Properties predicted by machine learning for possibly hypothetical materials:

With ML-r2SCAN+U, we obtain for the (001) surface of LaY3Mo4O14 in P-1 an ionization potential of 3.83 eV.
With ML-r2SCAN, we obtain for a Co2 Ga10 Mn1 Pr16 Ru5(100) slab in P4/mmm an adsorption energy of S by r2SCAN of -3.49 eV.
With ML-r2SCAN+rVV10, we obtain for a Br12 K2 Mg1 Rb3 Tl3(001) slab in P-1 a surface energy of 0.21 J/m2.
Calculations on the (110) surface of Sr2BaWO6 in Fm-3m (from the bulk band edges) with ML-r2SCAN yield an ionization potential of 5.32 eV.